Calculated results with some random noise added

Crystal, Symmetry, System, Method, Remark, Result
4H-SiC, -, B on C's site next to interstitial C, approximate HSE06, -, neutral binding energy 2.72 eV
MoS2, P63/mmc, "Cl_S–V_S pair carrying total charge +1, bulk 2H", approximate r2SCAN, "In r2SCAN, at the highest saddle, a mostly empty level lies below the host's valence edge, so the defect may not quite hold this charge there", migration energy (within the (0 0 1) plane) 2.61 eV
monoclinic HfO2, -, O vacancy, approximate HSE06, -, thermodynamic +1/0 level above the valence band 3.92 eV
monoclinic Ga2O3, -, C_O-Ti_Ga pair, approximate HSE06, the host may rearrange around C_O–Ti_Ga(+5); C_O–Ti_Ga(+5) may not be converged, location of ε(+5/+3) above the valence band edge 1.33 eV
α-quartz SiO2, P3221, one B atom in place of a host Si atom directly beside Na at an interstitial site, approximate HSE06, -, +1/0 ionization level above the VBM 1.09 eV
"Hf0.5Zr0.5O2 in hafnia's polar orthorhombic form, with Hf and Zr in alternate (001) planes", -, Al_Hf-Ta_Hf complex, approximate HSE06, -, -1/-2 thermodynamic level (from VBM) 5.24 eV
wurtzite GaN, -, phosphorus atom occupying a nitrogen site beside arsenic substituting for nitrogen, approximate HSE06, -, binding energy for E_F pinned at the conduction band's bottom 0.03 eV
silicon, -, O interstitial beside Zn replacing a Si atom, approximate HSE06, -, ε(-1/-2) − E_V 0.29 eV
wurtzite ZnO, P63mc, Si on the Zn sublattice adjacent to F substituting for O, approximate HSE06, -, binding energy (positive if they attract) (between neutral defects) -1.59 eV
monoclinic ZrO2, -, interstitial F next to interstitial F, approximate HSE06, the host may rearrange around F_i–F_i(0), thermodynamic 0/-2 level above the valence band 2.21 eV
cubic diamond (C), -, Al occupying one C site as a nearest neighbour of an extra C atom between lattice sites, approximate HSE06, the host may rearrange around Al_C–C_i(-3), "energy lowering upon pairing, Al_C(-1) + C_i(-2) → Al_C–C_i(-3) 2.56 eV"
anatase TiO2, -, interstitial H in the first coordination shell of a single Al atom replacing Ti, approximate HSE06, -, binding energy in the neutral charge state 2.94 eV
corundum (Al2O3), -, Y_Al-Zn_Al complex, approximate HSE06, -, +2/+1 level relative to the VBM -0.35 eV
rhombohedral LaAlO3, R-3c, first-neighbour pair formed by F at a site normally held by O and a single La vacancy, approximate HSE06, -, -1/-2 ionization level above the VBM 1.44 eV
ZrSiO4, I41/amd, "Au on interstitial sites with charge -1, zircon-type", approximate HSE06, -, long-range migration barrier (along [0 0 1]) 1.05 eV
beta-Si3N4, P63/m, complex of Ti substituting for Si and a vacant Si site at nearest-neighbour separation, approximate HSE06, the host may rearrange around Ti_Si–v_Si(-2); Ti_Si–v_Si can rearrange into a lower defect; v_Si can rearrange into a lower defect, defect-pair binding energy for Ti_Si(0) + v_Si(-2) → Ti_Si–v_Si(-2) 0.61 eV